Machine-learning estimates, not calculations

We ran estimated HSE06 on Se on As's site next to Y on B's site in cubic BAs (F-43m) and found that its binding energy (positive if they attract) (Se_As(+1) + Y_B(0) → Se_As–Y_B(+1)) is 0.49 eV.
When the complex formed by N-site I and Si-site Hf in beta-Si₃N₄ is calculated with ML-HSE06, the binding energy (positive if they attract) (Hf_Si(-1) + I_N(0) → Hf_Si–I_N(-1)) is 1.27 eV.
When In migration by the interstitial mechanism in SiC (F-43m) (3C, charge +3) is calculated with surrogate HSE06, the migration barrier is 3.34 eV.
When the complex formed by an interstitial vanadium atom and an interstitial Cr atom in diamond cubic Si is calculated with ML-HSE06 (remark: shallow levels aren't counted), the transition level above valence band (+1/0) is 1.06 eV.
We ran ML-HSE06 on Be on Al's site next to Sr on Al's site in theta-Al2O3 (C2/m) and found that its binding energy (positive if they attract) (Fermi level at mid-gap) is -0.15 eV.
When the complex formed by an interstitial vanadium atom and W-site Sc in 2H-WSe₂ is calculated with surrogate HSE06 (remark: shallow levels aren't counted), the transition level above valence band (+1/0) is 0.03 eV.
When In on Sn's site next to Si on Sn's site in rutile SnO2 (P42/mnm) is calculated with estimated HSE06, the binding energy (positive if they attract) (In_Sn(-1) + Si_Sn(0) → In_Sn–Si_Sn(-1)) is 0.2 eV.
We ran ML-HSE06 on the complex formed by a Zr interstitial and Zr-site Ge in ordered Hf₀.₅Zr₀.₅O₂ (Pc, #7) (alloy with ordered site occupancy) and found that its binding energy (positive if they attract) (Ge_Zr(0) + Zr_i(+2) → Ge_Zr–Zr_i(+2)) is 1.83 eV.
When vacancy-mediated P diffusion on the O sublattice in monoclinic HfO₂ (charge state +3) is calculated with ML-predicted r2SCAN, the migration barrier is 2.4 eV.
When diffusion of interstitial Ru in monoclinic ZrO₂ (charge state +2) is calculated with estimated r2SCAN, the migration barrier is 3.6 eV.
When diffusion of interstitial Lu in wurtzite BeO (charge state +3) is calculated with ML-predicted HSE06, the migration barrier is 2.49 eV.
When Sc on W's site next to interstitial O in 2H-WS2 (P63/mmc) is calculated with surrogate HSE06, the binding energy (positive if they attract) (Sc_W(-1) + O_i(0) + h⁺ → Sc_W–O_i(0)) is 0.73 eV.
We ran ML-estimated HSE06 on the complex formed by a vacancy on the Y sublattice and Y-site W in C-type Y₂O₃ and found that its binding energy (positive if they attract) (W_Y(+3) + v_Y(0) → W_Y–v_Y(+3)) is 0.73 eV.
We ran estimated HSE06 on Nb on C's site next to P on C's site in C (Fd-3m) and found that its binding energy (positive if they attract) (Nb_C(-1) + P_C(+1) → Nb_C–P_C(0)) is 1.14 eV.
When the complex formed by a vacancy on the O sublattice and La-site Nb in rhombohedral LaAlO₃ is calculated with estimated HSE06, the binding energy (positive if they attract) (Nb_La(0) + v_O(0) → Nb_La–v_O(0)) is 0.48 eV.
We ran ML-predicted HSE06 on S on P's site next to interstitial Fe in zinc-blende GaP (F-43m) and found that its binding energy (positive if they attract) (Fermi level at the valence band's top) is -0.49 eV.
When the complex formed by an interstitial Ni atom and Al-site Fe in zincblende AlAs (F4̄3m, #216) is calculated with estimated HSE06, the binding energy (positive if they attract) (Fe_Al(0) + Ni_i(+1) → Fe_Al–Ni_i(+1)) is 0.6 eV.
We ran surrogate HSE06 on the complex formed by an interstitial K atom and B-site K in hexagonal BN and found that its binding energy (positive if they attract) (Fermi level at the conduction band's bottom) is 2.61 eV.
When Cl on N's site next to Ge on Al's site in wurtzite AlN (P63mc) is calculated with ML-HSE06 (remark: shallow levels aren't counted), the transition level above valence band (+1/-1) is 5.11 eV.
When the complex formed by La-site Ca and O-site C in hexagonal La₂O₃ is calculated with ML-predicted HSE06 (remark: shallow levels aren't counted), the transition level above valence band (+1/-1) is 3.28 eV.
We ran surrogate HSE06 on the complex formed by Ga-site Ta and N-site O in alpha-GaN (remark: shallow levels aren't counted) and found that its transition level above valence band (+3/+2) is 1.74 eV.
We ran ML-estimated HSE06 on the complex formed by a vacancy on the Si sublattice and Ge-site Sr in zincblende Si₀.₅Ge₀.₅ (alloy with ordered site occupancy) and found that its binding energy (positive if they attract) (Fermi level at the conduction band's bottom) is 1.75 eV.
We ran surrogate HSE06 on the complex formed by an interstitial Mn atom and Zn-site Ta in InGaZnO₄ (P2/m, #10) (alloy with ordered site occupancy) and found that its binding energy (positive if they attract) (Fermi level at the valence band's top) is -2.61 eV.
When the complex formed by an O interstitial and Si-site Be in quartz (SiO₂) (P3₂21, #154) is calculated with ML-estimated HSE06, the binding energy (positive if they attract) (Fermi level at the valence band's top) is 2.66 eV.